Learned estimates of DFT results for real and hypothetical materials (not simulated directly).

Q: What does ML-r²SCAN give for Sr6Zr2ON6 (R-3) (remark: without LO-TO splitting)?
A: The highest phonon wavenumber at q = 0 (without LO–TO splitting) is 675 cm^-1.

Task: estimate the ML-r²SCAN+U+rVV10 result for ZnCl2·2H2O (C2/m).
Answer: effective mass of holes 2.0 m₀

Task: estimate the ML-r²SCAN result for the (110) surface of AlHfTaN4 (P4122).
Answer: surface energy σ 1.6 J/m2

Task: estimate the ML-r²SCAN result for the (112) face of Ca6Hf2SnO9 (P1).
Answer: E_vac − E_VBM 2.9 eV

Task: estimate the ML-r²SCAN result for Rb4NaTi6F9 (R-3c).
Answer: bulk elastic modulus 48 GPa

Q: What does ML-r²SCAN+rVV10 give for LiO2 (Pnnm)?
A: The effective mass of holes is 3.0 m₀.

Task: estimate the ML-r²SCAN+rVV10 result for Ag3CuSe2 (Pbam) (temperature: 300).
Answer: mean κ_lat at 300 K with no phonon–isotope scattering (r2SCAN phonon BTE) 0.4 W/mK

Task: estimate the ML-r²SCAN result for La2AgSi5 (Pbam).
Answer: free-carrier plasma frequency 3.2 eV

Task: estimate the ML-r²SCAN+rVV10 result for a Nb2C(011) (Pnma)/Ir3Si(001) (I4/mcm) junction (remark: this method failed a lab check).
Answer: work of separation W_sep 5.1 J/m2

Task: estimate the ML-r²SCAN+U result for the (11-2) face of MnWO4·K2O (C2/c).
Answer: E_vac − E_VBM 4.0 eV

Q: What does ML-r²SCAN give for MnV11N6 (Cm)?
A: The bulk elastic modulus is 249 GPa.

Q: What does ML-r²SCAN give for the (101) face of BaAu3Pb4 (P4/mmm)?
A: The surface energy σ is 0.5 J/m2.

Task: estimate the ML-r²SCAN result for a-MgO–SiO$_{2}$–Ta$_{2}$O$_{5}$–Al$_{2}$O$_{3}$ (56.6 mol% MgO, 27.7 mol% SiO$_{2}$, 10.4 mol% Ta$_{2}$O$_{5}$, 5.2 mol% Al$_{2}$O$_{3}$) (remark: a learned potential made the glass).
Answer: estimated E_g (with band tails) 4.1 eV

Task: estimate the ML-r²SCAN+rVV10 result for a-Y0.64B0.36Ox (remark: a learned potential made the glass).
Answer: energy of formation -3.5 eV per atom

Task: estimate the ML-r²SCAN+rVV10 with HSE06 band edges result for ZnSe(110) (F-43m) grown on Ag3PO4(110) (P-43n).
Answer: valence-band edge of ZnSe above that of Ag3PO4 0.6 eV

Task: estimate the ML-HSE result for S4Bi3Sb (P2/c).
Answer: estimated band gap 0.0 eV

Q: What does ML-HSE06 + spin-orbit coupling give for the interface of InxGa1−xAs (x = 0.25) with InxGa1−xAs (x = 0.125) grown on GaP(110) (remark: this method failed a lab check)?
A: The valence-band edge of In0.25Ga0.75As above that of In0.125Ga0.875As is 0.1 eV.

Task: estimate the ML-r²SCAN+rVV10 with HSE06 band edges result for BeO(11-20) (P6_3mc) grown on BaF2(111) (Fm-3m).
Answer: valence-band edge of BeO above that of BaF2 2.0 eV

Q: What does ML-r²SCAN+rVV10 with HSE06 band edges give for In(101) on Li2SiO3(100) (lithium metasilicate structure)?
A: The φ_Bn is 3.1 eV.

Q: What does ML-r²SCAN+rVV10 with HSE06 band edges give for 1L PtTe2 supported on HfTe2 (remark: this method failed a lab check)?
A: The φ_Bn is 0.8 eV.

Task: estimate the ML-r²SCAN result for MgCdZnO3 (Cc).
Answer: electronic dielectric constant 4.0

Task: estimate the ML-r²SCAN result for the Mo host with Ba solute at T = 900 K.
Answer: grain boundary segregation free energy -2.5 eV

Q: What does ML-r²SCAN+rVV10 with HSE06 band edges give for Ni(111) in contact with orthorhombic perovskite-structured LaGaO3(120)?
A: The φ_Bn is 2.5 eV.

Task: estimate the ML-r²SCAN result for the Ru host with Bi solute at T = 600 K.
Answer: grain boundary segregation free energy -1.0 eV

Q: What does ML-r²SCAN+U give for a V_O^{0} center in Na4Mn2Zr3O10 (C2/c) (O-rich)?
A: The defect formation energy is 6.4 eV.

Q: What does ML-G0W0 with spin-orbit coupling give for Tl3Sc5O12 (R3)?
A: The estimated band gap is 2.9 eV.

Q: What does ML-r²SCAN+rVV10 give for a-Zn0.51Ga0.26Al0.13In0.1O1.25 (remark: a learned potential made the glass)?
A: The mass per unit volume is 5.2 g/cm3.

Task: estimate the ML-r²SCAN+rVV10 result for the (0001) surface of Lu2In3P5 (P3m1).
Answer: work function φ 4.7 eV

Q: What does an ML model of a dielectric-dependent hybrid + spin-orbit coupling give for the interface of β-AlInxGa1−xO3 (x = 0.25) with β-Al1.5In0.25Ga0.25O3 grown on β-AlGaO3(010) (remark: this method failed a lab check)?
A: The valence-band edge of β-AlIn0.25Ga0.75O3 above that of β-Al1.5In0.25Ga0.25O3 is 0.1 eV.

Task: estimate the ML-r²SCAN with HSE06's shift result for a-Sb0.35As0.31Bi0.17S0.17 (remark: a learned potential made the glass; this method failed a lab check).
Answer: estimated Tauc optical gap 0.4 eV

Task: estimate the ML-r²SCAN+rVV10 result for 1L PbI2 supported on In(001).
Answer: ideal work of separation (unrelaxed) 0.2 J/m2

Q: What does ML-r²SCAN give for Sc3Si5 on ZnO(0001)?
A: The interface energy per unit area is -4.6 J/m2.